Machine-learning estimates, not calculations

crystal	method	remark	work of separation [J/m²]
I4/mmm Sr4P2O(001) on P2/c GdTaO4(11-1)	ML-predicted r2SCAN+rVV10	-	0.78
Hf₃AlN(001) [Cmcm]/MgF₂(110) [P4₂/mnm]	ML-predicted r2SCAN+rVV10	this method failed a lab check: work of separation	0.89
Ta₂C(101̄0) [P3̄m1]/NbIr(101) [P4/mmm]	ML-predicted r2SCAN+rVV10	-	5.35
CuS(0001) [P6₃/mmc]/Nb₅Se₄(110) [I4/m]	ML-predicted r2SCAN+rVV10	-	1.39
Ti₂C(110) [Fd3̄m]/Sn(110) [I4₁/amd]	ML-predicted r2SCAN+rVV10	-	3.68
CoAl(110)/B-terminated ZrB₂(0001) interface	ML-predicted r2SCAN+rVV10	this method has passed no lab check, and failed one on pairs that react	4.73
La₂O₂S(011̄1) [P3̄m1]/InS(010) [Pnnm]	ML-predicted r2SCAN+rVV10	-	0.77
PbSe(100) [Fm3̄m]/ThS₂(100) [Pnma]	ML-predicted r2SCAN+rVV10	-	0.34
Cmcm YSi(001) on P21/c Pb2O3(100)	ML-predicted r2SCAN+rVV10	this method failed a lab check: work of separation	1.88
Al(111)/B-terminated ScB₂(0001) interface	ML-predicted r2SCAN+rVV10	this method has passed no lab check, and failed one on pairs that react	3.65
ZrSi(001) [Cmcm]/BeSe(110) [F4̄3m]	ML-predicted r2SCAN+rVV10	this method failed a lab check: work of separation	1.32
PrH₂(111) [Fm3̄m]/Nb₂Se(100) [C2/m]	ML-predicted r2SCAN+rVV10	-	1.56
ZrN(100) [Fm3̄m]/Sr₂Sn(100) [Pnma]	ML-predicted r2SCAN+rVV10	this method failed a lab check: work of separation	0.85
TiH₂(112) [I4/mmm]/Ta₂B(101) [I4/mcm]	ML-predicted r2SCAN+rVV10	-	3.74
Ca(111)/Ti-terminated Ti₂GaC(0001) interface	ML-predicted r2SCAN+rVV10	this method has passed no lab check, and failed one on pairs that react	2.13
P-1 HfZrO4(001) [baddeleyite (001)] on Fm-3m NaF(100)	ML-predicted r2SCAN+rVV10	-	0.78
WSi₂(110) [I4/mmm]/SiC(110) [F4̄3m]	ML-predicted r2SCAN+rVV10	this method failed a lab check: work of separation	3.02
Ba(110)/rutile-type GeO₂(101) interface	ML-predicted r2SCAN+rVV10	this method failed a lab check: a work of adhesion's change between two substrates	2.73
ScPd₃(111) [Pm3̄m]/ZnSnF₆(112̄0) [R3̄]	ML-predicted r2SCAN+rVV10	this method failed a lab check: work of separation	1.21
TaNi₃(010) [Pmmn]/CaMg₂Sb₂(101̄1) [P3̄m1]	ML-predicted r2SCAN+rVV10	this method failed a lab check: work of separation	2.29
B₁₃C₂(011̄5) [R3̄m]/Cr(100) [Im3̄m]	ML-predicted r2SCAN+rVV10	-	4.31
Ti₂N(110) [P4₂/mnm]/TiAl(110) [P4/mmm]	ML-predicted r2SCAN+rVV10	-	3.2
YbIn(110) [Pm3̄m]/Dy(101̄1) [P6₃/mmc]	ML-predicted r2SCAN+rVV10	-	1.87
I41md NbAs(101) on Fm-3m Th(111)	ML-predicted r2SCAN+rVV10	-	3.13